Machine-learning estimates for possibly hypothetical materials (not first-principles results)

According to ML-r²SCAN with HSE06 band edges, interstitial H in CdSe (space group P63mc) (in the growth that favours it most) (remark: further charges may be stable) has a formation energy (E_F = E_g/2) of 1.4 eV. At the ML-r²SCAN with hybrid band edges level, a film of a-Si0.6Ge0.4O2 on 1L-MoTe2 (remark: a learned potential made the glass; this method failed a lab check) shows a conduction band discontinuity ΔE_c (positive if higher in Si0.6Ge0.4O2) of 1.4 eV. According to ML-r²SCAN+rVV10, a-Si0.42Al0.3B0.18Li0.1O1.61 (remark: a learned potential made the glass) has a Young modulus of 69 GPa. At the ML-r²SCAN+rVV10 level, the (100) surface of Na4HfTeSe3 (space group Pnma) shows a valence band maximum below the vacuum level of 4.6 eV.